# Machine-learning estimates for real and hypothetical materials

Calculations on orthorhombic SrCO₃(100) with an orthorhombic AgCuS(110) overlayer, lattice match 3 with ML-r2SCAN+rVV10 with HSE06 band edges yield a valence band offset (film relative to the substrate) of 3.00 eV.
With ML-r2SCAN+D3, we obtain for S₀.₄₆As₀.₃₃Ge₀.₂₁ glass (remark: a learned potential made the glass) a predicted band gap excluding tail states of 1.80 eV.
Calculations on Ca₃TeO₆ (No. 146) with ML-HSE06 hybrid DFT yield a predicted electronic band gap of 5.22 eV.
With ML-r2SCAN+rVV10 with HSE06 band edges, we obtain for the rhombohedral Y₂C(101̄4)/orthorhombic Te₂SO₇(010) interface, lattice match 2 (remark: this method failed a lab check) a Schottky barrier height for electrons of 2.02 eV.
Calculations on Co₄BeSi₈ (110) (No. 221) with an ML model of the study of adsorption in HSE06+D4 (starting from r2SCAN's structures) yield an E_ads(O) from HSE06+D4 of -0.96 eV.
With ML-r2SCAN+rVV10, we obtain for Sr₂CuO₂I₂ (No. 139) (at 300 K) an isotopically pure κph of 3.4 W/(m K).
Calculations on BaSnO3/CaZrO3 on LaInO3(001) with an ML model of a dielectric-dependent hybrid+SOC (remark: this method failed a lab check) yield a valence band offset (first layer relative to the second layer) of -0.14 eV.
With ML-HSE06 hybrid DFT, we obtain for NaCrAs₂O₇ (101) (No. 5) (from the bulk band edges) an E_vac − E_VBM of 8.15 eV.
Calculations on Ge(001) contacted by TiH₂ with ML-r2SCAN with HSE06 band edges (remark: this method failed a lab check) yield a Schottky barrier height for electrons of 0.51 eV.
With ML-r2SCAN+D3, we obtain for S₀.₆₉Si₀.₁₉Se₀.₀₉Sb₀.₀₃ glass (remark: a learned potential made the glass) a predicted band gap excluding tail states of 2.34 eV.
With ML-r2SCAN+rVV10, we obtain for Al₀.₈₄Zr₀.₀₉Si₀.₀₇Ox glass (remark: a learned potential made the glass) a ΔE_form of -3.25 eV/atom.
Calculations on I in Cu at 400 K with ML-r2SCAN meta-GGA yield a free energy of solute segregation to grain boundaries of -1.32 eV.
Calculations on R-3m Sb(0001) on P4/nmm LaSF(001) with ML-r2SCAN+rVV10 (remark: this method failed a lab check) yield a work of interfacial separation of 0.35 J m-2.
With ML-DFT (PBEsol), we obtain for MgIrSn₄ (No. 216) a formation energy per atom of -0.11 eV/atom.
With ML-r2SCAN meta-GGA, we obtain for YInO₃ (No. 185) a high-frequency dielectric constant of 4.06.
Calculations on the neutral Ge vacancy (V(Ge)) in Ca₅Ge₄ (No. 12) (Ge-rich) with ML-r2SCAN meta-GGA yield a defect formation energy of 1.83 eV.
With ML-r2SCAN meta-GGA, we obtain for Ti₂NbTe₆ (No. 12) a B0 of 23.9 GPa.
Calculations on LiTa₃Pd₄Al₈ (No. 166) with ML-r2SCAN meta-GGA yield a modulus of rigidity (G) of 80 GPa.
Calculations on Ga3N2O2F11 (C2/m) with ML-r2SCAN+rVV10 yield a predicted electronic band gap of 3.16 eV.
With ML-r2SCAN+rVV10, we obtain for amorphous S25Te75 (remark: a learned potential made the glass) a modulus of elasticity of 18.0 GPa.
Calculations on KLaCl₄ (101) (No. 123) with ML-r2SCAN+rVV10 yield an E_vac − E_VBM of 7.42 eV.
With ML-r2SCAN meta-GGA, we obtain for Cs₂Cr₂Pd₇Pt₁₈ (No. 139) a predicted electronic band gap of 0.00 eV.
Calculations on Ca₂CuCoO₄ (No. 8) (at 300 K) with ML-r2SCAN+U yield an isotopically pure κph of 5.7 W/(m K).
With ML-r2SCAN+rVV10 with HSE06 band edges, we obtain for P42/mnm GeO2(101) on P-4m2 CdZnTe2(100) [zincblende (110)] a valence band offset (film relative to the substrate) of -2.68 eV.
Calculations on tetragonal KBH₄ with ML-r2SCAN meta-GGA (remark: without LO-TO splitting) yield a highest-frequency Γ mode without LO–TO splitting of 2500 cm^-1.
With ML-r2SCAN+U+rVV10, we obtain for C₂Cs₇FeO₈P (No. 14) an effective mass of electrons of 1.32 m_e.
Calculations on the hexagonal MoTe₂(0001)/cubic Ni₃Ge(111) interface with ML-r2SCAN+rVV10 (remark: this method failed a lab check) yield a work of interfacial separation of 1.22 J m-2.
Calculations on S₀.₅₄Te₀.₃₃Zn₀.₁₃ glass with ML-r2SCAN+rVV10 (remark: a learned potential made the glass) yield a modulus of elasticity of 20.8 GPa.
Calculations on Ba₂TeP (No. 160) with ML-r2SCAN+rVV10 yield a B0 of 31.3 GPa.
Calculations on the Sn–Ge antisite pair in Sn₄Ge (No. 87) (charge: 0) with ML-r2SCAN meta-GGA yield a ΔE for site exchange of a nearby atom pair of -0.03 eV.
Calculations on amorphous As62La19Sr19 oxynitride with 39% N with an ML model of a learned potential yield a mass density ρm of 4.70 g/cc.
Calculations on MgBeTiSiN₄ (010) (No. 7) with ML-r2SCAN meta-GGA yield an E_vac − E_VBM of 4.91 eV.